Q: What does ML-r²SCAN+rVV10 give for a Ru (10-11) contact to monolayer PbI2?
A: The work of separation without relaxation is 1.14 J m-2.

Q: What does ML-r²SCAN+rVV10 give for a Re (10-10) contact to monolayer SnO?
A: The work of separation without relaxation is 1.93 J m-2.